Estimated by a model fitted to DFT

According to ML-predicted r2SCAN+rVV10, a tetragonal HfH₂(101)/orthorhombic Mo₂C(010) stack has a work of interfacial separation of 3.52 J m-2. According to ML-predicted r2SCAN+rVV10, an orthorhombic YSi(010)/α-GaF₃(112̄0) stack (remark: this method failed a lab check: work of separation) has a work of interfacial separation of 2.2 J m-2. At the ML-predicted r2SCAN+rVV10 level, a hexagonal AuSn(0001)/trigonal Sb₂Te(0001) stack shows a work of interfacial separation of 1.23 J m-2. According to ML-predicted r2SCAN+rVV10, an orthorhombic Ti₆Ge₅(010)/cubic ThN(100) stack has a work of interfacial separation of 2.15 J m-2. According to ML-predicted r2SCAN+rVV10, a tetragonal Ba₂PbO₄(112)/monoclinic SrBi₂O₄(100) stack has a work of interfacial separation of 0.35 J m-2. At the ML-predicted r2SCAN+rVV10 level, an orthorhombic Pd₃Te₂(110)/tetragonal PdHg(101) stack shows a work of interfacial separation of 1.68 J m-2. According to ML-predicted r2SCAN+rVV10, a cubic PbSe(100)/tetragonal BiOF(001) stack has a work of interfacial separation of 0.41 J m-2. At the ML-predicted r2SCAN+rVV10 level, a hexagonal Pd₂Ge(101̄0)/cubic LaSe(100) stack shows a work of interfacial separation of 2.09 J m-2. According to ML-predicted r2SCAN+rVV10, a hexagonal Ru₇B₃(0001)/hexagonal CaAgAs(0001) stack (remark: this method failed a lab check: work of separation) has a work of interfacial separation of 2.39 J m-2. According to ML-predicted r2SCAN+rVV10, an orthorhombic Mo₂C(101)/β-Zr₂N₂S(0001) stack (remark: this method failed a lab check: work of separation) has a work of interfacial separation of 2.74 J m-2. According to ML-predicted r2SCAN+rVV10, a tetragonal TaO₂(101)/orthorhombic SrCO₃(001) stack (remark: this method failed a lab check: work of separation) has a work of interfacial separation of 1.36 J m-2. According to ML-predicted r2SCAN+rVV10, a monoclinic As₂S₃(010)/ilmenite-type CaSnO₃(101̄4) stack has a work of interfacial separation of 0.52 J m-2. According to ML-predicted r2SCAN+rVV10, an orthorhombic BaCO₃(001)/rhombohedral NiCl₂(0001) stack has a work of interfacial separation of 0.31 J m-2. According to ML-predicted r2SCAN+rVV10, a body-centered cubic Nb(111)/TaN(101̄0) [P6̄2m] stack has a work of interfacial separation of 4.86 J m-2. According to ML-predicted r2SCAN+rVV10, a bct In(110)/trigonal HfS₂(0001) stack (remark: this method failed a lab check: work of separation) has a work of interfacial separation of 0.43 J m-2. According to ML-predicted r2SCAN+rVV10, a tetragonal CuAl₂(101)/monoclinic Nb₆C₅(021) stack has a work of interfacial separation of 3.15 J m-2. According to ML-predicted r2SCAN+rVV10, Al₃Sc(111) deposited on PdCoO₂(011̄2) (remark: this method has passed no lab check, and failed one on pairs that react) has a work of separation (WoS) of 2.98 J m-2. According to ML-predicted r2SCAN+rVV10, R-3m LiRhO2(0001) on R-3m CsICl2(01-12) has a work of interfacial separation of 0.43 J m-2. According to ML-predicted r2SCAN+rVV10, a cubic ScPt₃(110)/cubic LaS(100) stack has a work of interfacial separation of 2.83 J m-2. At the ML-predicted r2SCAN+rVV10 level, a hexagonal ScTe(101̄3)/hexagonal close-packed Os(101̄0) stack shows a work of interfacial separation of 3.61 J m-2. According to ML-predicted r2SCAN+rVV10, a 3C-Ag(111)/trigonal MgBe₂N₂(101̄1) stack (remark: this method failed a lab check: work of separation) has a work of interfacial separation of 0.72 J m-2. According to ML-predicted r2SCAN+rVV10, an A15 W(110)/body-centered cubic Li(110) stack has a work of interfacial separation of 2.44 J m-2. At the ML-predicted r2SCAN+rVV10 level, an orthorhombic PdGe(101)/monoclinic Nb₂Se(001) stack shows a work of interfacial separation of 1.42 J m-2. According to ML-predicted r2SCAN+rVV10, a CrSi2-type TaGe₂(0001)/hexagonal Zr₃Al₃C₅(0001) stack has a work of interfacial separation of 2.65 J m-2.